Machine-learning estimates, not calculations

Within estimated r²SCAN+rVV10, Fm-3m Ni(111) on P6/mmm YSi2(11-20) is found to have an ideal work of separation of 3.4 J/m².
Within estimated r²SCAN+rVV10, Ca2SnO4(010) (Pbam) covered by TiRu(111) (Pm-3m) (remark: this method failed a lab check: work of separation) is found to have an ideal work of separation of 3.3 J/m².
Within estimated r²SCAN+rVV10, TbN(100) (Fm-3m) covered by K2SnCl6(100) (Fm-3m) is found to have an ideal work of separation of 0.6 J/m².
CoPt(001) (P4/mmm) covered by Nb6C5(11-1) (C2/m) was studied in estimated r²SCAN+rVV10, where its ideal work of separation equals 4 J/m².
BaO2(110) (I4/mmm) covered by Au(100) (Fm-3m) was studied in estimated r²SCAN+rVV10 (remark: this method failed a lab check: work of separation), where its ideal work of separation equals 0.8 J/m².
Fm-3m ScB12(111) on Fm-3m LaN(100) was studied in estimated r²SCAN+rVV10 (remark: this method failed a lab check: work of separation), where its ideal work of separation equals 2.5 J/m².
Cr5B3(112) (I4/mcm) covered by Ni(100) (Fm-3m) was studied in estimated r²SCAN+rVV10, where its ideal work of separation equals 4.6 J/m².
Within estimated r²SCAN+rVV10, Dy(10-10) (P6_3/mmc) covered by NdCd(110) (Pm-3m) is found to have an ideal work of separation of 1.8 J/m².
Ba5Nb4O15(0001) (P-3m1) covered by Al(111) (Fm-3m) was studied in estimated r²SCAN+rVV10 (remark: this method failed a lab check: work of separation), where its ideal work of separation equals 0.9 J/m².
Fm-3m Li2Se(111) on Fm-3m Li2S(111) was studied in estimated r²SCAN+rVV10, where its ideal work of separation equals 0.9 J/m².
Si3Ge(112) (P-4m2) [diamond structure (110)] covered by Ti5Al2C3(0001) (R-3m) was studied in estimated r²SCAN+rVV10 (remark: this method failed a lab check: work of separation), where its ideal work of separation equals 3.9 J/m².
Cu3Au(110) (Pm-3m) covered by HfRu(110) (Pm-3m) was studied in estimated r²SCAN+rVV10, where its ideal work of separation equals 3.7 J/m².